Q: What does ML-r2SCAN+rVV10 give for a-Ge₄₂Se₃₆Si₂₂ (remark: a learned potential made the glass)?
A: The dens. is 4.29 g/cm3.

Task: estimate the ML-HSE06 result for the N₃VZn₂ (100) surface (Cmc2₁, no. 36) (from the bulk band edges).
Answer: ionization potential (IP) 5.99 eV

Q: What does ML-r2SCAN+rVV10 give for Bi₄LaScY₂ (P2/m, no. 10)?
A: The estimated VBM–CBM gap is 0.00 eV.

Q: What does ML-r2SCAN give for C₃CaTh₂ (P6₃/mmc, no. 194)?
A: The shear modulus G is 41.6 GPa.